fcc ruthenium, dilute Zn dopant
functional: ML-r²SCAN
solution energy E_sol (elemental solute reference): 0.24 eV